Estimated by a model fitted to DFT

ML-predicted r2SCAN+rVV10 run on Im-3m Cr (110) on a C222₁ Y₃TaO₇ (110) substrate (remark: this method failed a lab check: work of separation) finished: interfacial work of separation = 2.04 J/m2
ML-predicted r2SCAN+rVV10 run on P6₃/mmc PdTe (10-10) on an I-42m Cu₂CdSiTe₄ (001) substrate (remark: this method failed a lab check: work of separation) finished: interfacial work of separation = 0.55 J/m2
ML-predicted r2SCAN+rVV10 run on Fm-3m NaCl(110) on C2/m Gd3BiO3(001) finished: interfacial work of separation = 0.62 J/m2
ML-predicted r2SCAN+rVV10 run on YTaO₄ (010) with a Cu (001) overlayer (remark: this method failed a lab check: a work of adhesion's change between two substrates) finished: interfacial work of separation = 0.87 J/m2
ML-predicted r2SCAN+rVV10 run on Fm-3m ScAs (100) on a Fm-3m Ir (100) substrate finished: interfacial work of separation = 3.77 J/m2
ML-predicted r2SCAN+rVV10 run on P6₃/mmc C (0001) on an I4/mcm Mo₅Si₃ (100) substrate finished: interfacial work of separation = 0.75 J/m2
ML-predicted r2SCAN+rVV10 run on MoB₂ (01−12) with a K (110) overlayer (remark: this method has passed no lab check, and failed one on pairs that react) finished: interfacial work of separation = 1.34 J/m2
ML-predicted r2SCAN+rVV10 run on I4/m Ta₄N₅ (001) on a Fm-3m SrS (100) substrate (remark: this method failed a lab check: work of separation) finished: interfacial work of separation = 0.88 J/m2
ML-predicted r2SCAN+rVV10 run on I-42m Cu₂CdSnS₄ (001) on a R-3m MgAl₂Se₄ (0001) substrate finished: interfacial work of separation = 0.23 J/m2
ML-predicted r2SCAN+rVV10 run on R-3m Bi₂Se₃ (0001) on a F-43m BeS (111)A substrate finished: interfacial work of separation = 0.26 J/m2
ML-predicted r2SCAN+rVV10 run on I4₁/amd WB (001) on a Fd-3m Ag₂MoO₄ (110) substrate (remark: this method failed a lab check: work of separation) finished: interfacial work of separation = 1.92 J/m2
ML-predicted r2SCAN+rVV10 run on Fm-3m Rb₂PbCl₆ (111) on a Fm-3m SrF₂ (111) substrate finished: interfacial work of separation = 0.35 J/m2
ML-predicted r2SCAN+rVV10 run on Cmce CoGe₂ (111) on an I4mm BaSrTi₂O₆ (110) [perovskite (100)] substrate (remark: this method failed a lab check: work of separation) finished: interfacial work of separation = 1.4 J/m2
ML-predicted r2SCAN+rVV10 run on Pm-3m NiAl (110) on an I4₁md NbAs (101) substrate finished: interfacial work of separation = 2.61 J/m2
ML-predicted r2SCAN+rVV10 run on Pbcn Rh2S3(001) on Imma Zn2SnO4(010) [spinel (110)] finished: interfacial work of separation = 1.56 J/m2
ML-predicted r2SCAN+rVV10 run on P6/mmm YSi₂ (10-11) on a P6₃/mmc Cd (10-10) substrate finished: interfacial work of separation = 1.19 J/m2